LiNi3AlS5 (space group Cm), (010) surface by ML-r²SCAN+U → IP 5.7 eV
tetragonal PbTiO3(100) on a cubic SrO(100) substrate, lattice match 2 by ML-r²SCAN+rVV10 with HSE06 band edges → valence band offset E_v(film) − E_v(substrate) 0.7 eV
(Gd,Te)O_x-inserted amorphous SiO2/HfO2 (inserted cations: 50% Gd, 50% Te) by ML-r2SCAN (remark: a learned potential made the glass; this method failed a lab check; the HfO2 is largely crystalline) → ΔV_T -0.53 V
Si6IrRu8O25 (space group Imm2), neutral missing O atom, O-rich limit by ML-r2SCAN → E_f 4.2 eV
ordered AgIn0.5Ga0.5O2 (space group R-3m), (10-17) facet, from the bulk band edges by ML-r2SCAN → IP 5.3 eV
amorphous ScYO3 in contact with Si3Ge by ML-r²SCAN with hybrid band edges (remark: a learned potential made the glass; this method failed a lab check) → conduction band offset E_c(insulator) − E_c(semiconductor) 2.0 eV
Tl2Ca3I8 (space group C2/m) by ML-HSE06 → predicted E_gap 4.4 eV
Sc2SnO4 (space group P21/c), (010) facet by ML-r²SCAN+rVV10 → IP 5.2 eV
Li5ScCl8 (space group Cmmm), temperature: 300 by ML-r2SCAN → r2SCAN-BTE orientationally averaged lattice thermal conductivity at 300 K in the isotopically pure limit 1.2 W/mK
Cs3K3Li2Ta3AgS12 (space group P-1) by ML-r²SCAN, without spin-orbit coupling, over all directions → m_e* 4 m_0
double-layer RuZnTeO6 by ML-r²SCAN+rVV10 (remark: this method failed a lab check) → work of separation W_sep 0.47 J m-2
Fr2SrCaF6 (space group P4/mmm) by ML-HSE06 → predicted E_gap 8.1 eV